1. (110) Hf₁₈Nb₁₄V₇B₂₄ surface [P4̄2m]: ML-r2SCAN work function 3.9 eV
2. largely disordered Zr₃Ni/amorphous Al₂O₃ interface: ML-r2SCAN (remark: a learned potential made the glass) unrelaxed work of separation 3.9 J/m²
3. Si-Mg-O-N glass (cation ratio Si:Mg = 87:13, N/(N+O) = 0.1): ML-r²SCAN+rVV10 (remark: a learned potential made the glass) density 2.4 g/cm³
4. Si-Ta-O-N glass (cation ratio Si:Ta = 80:20, N/(N+O) = 0.1): ML-r²SCAN+rVV10 (remark: a learned potential made the glass) formation energy -2.7 eV/atom